Bi4Sb4As3RhO19 [P1]; ML-r2SCAN meta-GGA; sub-bandgap reflectance: 0.152
CuLi2InO6 [R3]; ML-HSE06 hybrid DFT; sub-bandgap reflectance: 0.184
Na3LaCl6 [P21/c]; ML-HSE06 hybrid DFT; sub-bandgap reflectance: 0.0557
SrGaSiH [P3m1]; ML-HSE06 hybrid DFT; sub-bandgap reflectance: 0.309
KBa4(BiS3)3 [Ama2]; ML-r2SCAN meta-GGA; sub-bandgap reflectance: 0.198
La3LiSnS7 [P63]; ML-HSE06 hybrid DFT; sub-bandgap reflectance: 0.177
SrC4O4 [I41/amd]; ML-r2SCAN meta-GGA; sub-bandgap reflectance: 0.0655
SrCaAl2Hf2N6 [P1]; ML-r2SCAN meta-GGA; sub-bandgap reflectance: 0.161